Rough figures, taken from calculations and perturbed at random

formula	symmetry	case	method	remark	result
rutile GeO2	P42/mnm	As on Ge's site next to interstitial H	approximate HSE06	-	transition level (2+/0) above Ev 2.92 eV
m-HfO2	-	complex formed by substitutional titanium on the hafnium site and substitutional silicon on the hafnium site (Ti(Hf)–Si(Hf))	approximate HSE06	some electrons of Si_Hf–Ti_Hf(-3) may be the host's own	triple acceptor level (2−/3−) above Ev 5.09 eV
hexagonal BN	-	complex formed by substitutional carbon on the boron site and substitutional aluminum on the boron site (C(B)–Al(B))	approximate HSE06	some electrons of Al_B–C_B(-2) may be the host's own; the host may rearrange around Al_B–C_B(-2)	double acceptor level (−/2−) above Ev 5.32 eV
alpha-Al2O3	-	complex formed by a copper interstitial and substitutional calcium on the aluminum site (Cu(i)–Ca(Al))	approximate HSE06	-	donor level (+/0) above Ev 2.85 eV
molybdenite (MoS2)	P63/mmc	complex formed by a missing molybdenum atom and substitutional niobium on the molybdenum site (v(Mo)–Nb(Mo))	approximate HSE06	-	acceptor level (0/−) above Ev 0.54 eV
wurtzite AlN	P63mc	complex formed by a missing aluminum atom and substitutional boron on the aluminum site (v(Al)–B(Al))	approximate HSE06	B_Al–v_Al(+3) can rearrange into a lower defect; the host may rearrange around B_Al–v_Al(+3); B_Al–v_Al can rearrange into a lower defect	transition level (3+/+) above Ev 0.02 eV
hafnon (HfSiO4)	-	complex formed by a missing hafnium atom and substitutional titanium on the hafnium site (v(Hf)–Ti(Hf))	approximate HSE06	-	transition level (0/2−) above Ev 1.88 eV
Ge-I	-	complex formed by a substitutional arsenic dopant and a substitutional arsenic dopant (As(Ge)–As(Ge))	approximate HSE06	-	donor level (+/0) above Ev 0.07 eV
ordered Hf0.5Zr0.5O2	Pc	complex formed by an oxygen interstitial and substitutional tantalum on the hafnium site (O(i)–Ta(Hf)), atomically ordered alloy	approximate HSE06	the host may rearrange around Ta_Hf–O_i(-3)	triple acceptor level (2−/3−) above Ev 4.98 eV
cubic Y2O3	Ia-3	Hf on Y's site next to N on O's site	approximate HSE06	-	transition level (3+/+) above Ev 1.96 eV
c-Si	-	complex formed by a substitutional zinc dopant and a substitutional selenium dopant (Zn(Si)–Se(Si))	approximate HSE06	-	donor level (+/0) above Ev 0.08 eV
4H-SiC	-	complex formed by a missing silicon atom and substitutional phosphorus on the carbon site (v(Si)–P(C))	approximate HSE06	P_C–v_Si can rearrange into a lower defect	triple acceptor level (2−/3−) above Ev 2.18 eV
rutile (TiO2)	-	complex formed by substitutional niobium on the titanium site and substitutional aluminum on the titanium site (Nb(Ti)–Al(Ti))	approximate HSE06	sensitive to the host's soft mode	acceptor level (0/−) above Ev 3.34 eV
zinc-blende InP	F-43m	Se on P's site next to a vacancy of In	approximate HSE06	Se_P–v_In can rearrange into a lower defect	acceptor level (0/−) above Ev 0.26 eV
β-Si3N4	-	complex formed by a silicon-on-nitrogen antisite and substitutional magnesium on the silicon site (Si(N)–Mg(Si))	approximate HSE06	-	acceptor level (0/−) above Ev 3.85 eV
m-ZrO2	-	complex formed by substitutional lanthanum on the zirconium site and substitutional calcium on the zirconium site (La(Zr)–Ca(Zr))	approximate HSE06	the host may rearrange around Ca_Zr–La_Zr(0); the host may rearrange around Ca_Zr–La_Zr(-1)	acceptor level (0/−) above Ev 0.65 eV
ZrSiO4	I41/amd	F on O's site next to N on O's site	approximate HSE06	-	donor level (+/0) above Ev 2.13 eV
rhombohedral LaAlO3	R-3c	complex formed by a hydrogen interstitial and substitutional calcium on the lanthanum site (H(i)–Ca(La))	approximate HSE06	-	transition level (0/2−) above Ev 4.15 eV